Within ML-r2SCAN+rVV10, Fd-3m LaPt2(110) on Pnma Sr3GeO(010) (remark: this method failed a lab check) is found to have a work of separation of 1.78 J/m².

Within ML-r2SCAN+rVV10, a Pm-3m ScPd3 (110)/Fm-3m NaI (100) junction (remark: this method failed a lab check) is found to have a work of separation of 0.94 J/m².

a Pm-3m FeCo (110)/P4_2/mnm MgF2 (100) junction was studied in ML-r2SCAN+rVV10 (remark: this method failed a lab check), where its work of separation equals 0.57 J/m².

Within ML-r2SCAN+rVV10, a Pmc2_1 AlInN2 (100) [wurtzite (11-20)]/Fm-3m Na2Se (111) junction (remark: this method failed a lab check) is found to have a work of separation of 0.80 J/m².

an Im-3m Ir3Ge7 (110)/Pnma SrIn2O4 (100) junction was studied in ML-r2SCAN+rVV10 (remark: this method failed a lab check), where its work of separation equals 1.91 J/m².

a Fddd RuAl2 (001)/Cmce Ba5Sb4 (201) junction was studied in ML-r2SCAN+rVV10 (remark: this method failed a lab check), where its work of separation equals 1.45 J/m².

Within ML-r2SCAN+rVV10, a P2_1/m Pt6Si5 (001)/Fm-3m Pd (110) junction, fit 4 (remark: this method failed a lab check) is found to have a work of separation of 4.36 J/m².

Within ML-r2SCAN+rVV10, a Pnma ZrGe (110)/Fm-3m Cu (100) junction, fit 4 (remark: this method failed a lab check) is found to have a work of separation of 2.65 J/m².

Within ML-r2SCAN+rVV10, Im-3m K(111) on P63/mmc Zr2InN(0001) (remark: this method failed a lab check) is found to have a work of separation of 1.02 J/m².

a P6_3/mmc Hf (0001)/R-3m AgScO2 (0001) junction was studied in ML-r2SCAN+rVV10 (remark: this method failed a lab check), where its work of separation equals 2.72 J/m².

a Fm-3m BaF2 (111)/I4/mmm Ca4Sb2O (001) junction was studied in ML-r2SCAN+rVV10 (remark: this method failed a lab check), where its work of separation equals 0.60 J/m².

a Pa-3 MgSe2 (100)/Fd-3m Si (100) junction, fit 3 was studied in ML-r2SCAN+rVV10 (remark: this method failed a lab check), where its work of separation equals 1.30 J/m².

Within ML-r2SCAN+rVV10, a Cmcm Pd3Te2 (110)/Fm-3m Cs2PbCl6 (110) junction (remark: this method failed a lab check) is found to have a work of separation of 0.62 J/m².

an I4/mmm Sr2TiO4 (001)/Fm-3m Mg2Ge (110) junction was studied in ML-r2SCAN+rVV10 (remark: this method failed a lab check), where its work of separation equals 0.93 J/m².

Within ML-r2SCAN+rVV10, a P2_13 RhSi (100)/Fm-3m Li2S (111) junction (remark: this method failed a lab check) is found to have a work of separation of 0.69 J/m².

Pm-3m PrCd(110) on Pnma P2O5(100) was studied in ML-r2SCAN+rVV10 (remark: this method failed a lab check), where its work of separation equals 0.66 J/m².